Output of a DFT surrogate for possibly hypothetical materials.

crystal & theory & remark & result \\
\hline
Pbcn MgTe2O5(001) on F-43m BeSe(100) & ML-r2SCAN+rVV10 with HSE06 band edges & - & barrier height for holes going from MgTe$_2$O$_5$ to BeSe -1.00 eV \\
monoclinic HfO$_2$(111)/CuInSe$_2$(110) & ML-r2SCAN+rVV10 with HSE06 band edges & - & barrier height for holes going from HfO$_2$ to CuInSe$_2$ -2.83 eV \\
P21/m PbTi3O7(001) on C2/c SrSiO3(10-1) & ML-r2SCAN+rVV10 with HSE06 band edges & - & barrier height for holes going from PbTi$_3$O$_7$ to SrSiO$_3$ 1.69 eV \\
P63/mmc CuAlO2(11-20) on F-43m BP(110) & ML-r2SCAN+rVV10 with HSE06 band edges & - & barrier height for holes going from CuAlO$_2$ to BP -0.96 eV \\
KAs(010)/GaAs(100) & ML-r2SCAN+rVV10 with HSE06 band edges & - & barrier height for holes going from KAs to GaAs 0.14 eV \\
SrSb$_2$O$_6$(10$\bar{1}$1)/Nb$_2$O$_5$(111) & ML-r2SCAN+rVV10 with HSE06 band edges & - & barrier height for holes going from SrSb$_2$O$_6$ to Nb$_2$O$_5$ -0.58 eV \\
Y$_2$GeO$_5$(10$\bar{1}$)/NaYS$_2$(0001) & ML-r2SCAN+rVV10 with HSE06 band edges & - & barrier height for holes going from Y$_2$GeO$_5$ to NaYS$_2$ -2.25 eV \\
Ge$_4$As$_2$Te$_7$(0001)/ZnGa$_2$S$_4$(100) & ML-r2SCAN+rVV10 with HSE06 band edges & - & barrier height for holes going from Ge$_4$As$_2$Te$_7$ to ZnGa$_2$S$_4$ 3.23 eV \\
P21/c La2SiO5(010) on Pnma YCuS2(001) & ML-r2SCAN+rVV10 with HSE06 band edges & - & barrier height for holes going from La$_2$SiO$_5$ to YCuS$_2$ -1.76 eV \\
BaO(100)/FeSi(100) & ML-r2SCAN+rVV10 with HSE06 band edges & - & barrier height for holes going from BaO to FeSi -1.73 eV \\
RbSmS$_2$(10$\bar{1}$4)/BeSe(110) & ML-r2SCAN+rVV10 with HSE06 band edges & 4f levels left out & barrier height for holes going from RbSmS$_2$ to BeSe -0.06 eV \\
K$_2$SO$_4$(100)/Si(111) & ML-r2SCAN+rVV10 with HSE06 band edges & - & barrier height for holes going from K$_2$SO$_4$ to Si -3.22 eV \\